According to ML-r2SCAN+rVV10, Au3InF8 (C2/m) has a formation enthalpy of -1.53 eV per atom.
At the ML-DFT-r2SCAN level, Hf$_{2}$ScSb$_{10}$Ru$_{3}$ (Pnnm) shows a formation enthalpy of -0.43 eV per atom.
According to ML-DFT-r2SCAN, La$_{10}$Ge$_{3}$Sb$_{3}$ (P$\bar{6}$2m) has a formation enthalpy of -0.99 eV per atom.
According to ML-revTPSS, Ce$_{3}$MgAg$_{4}$Pt (P$\bar{3}$1m) has a formation enthalpy of -0.31 eV per atom.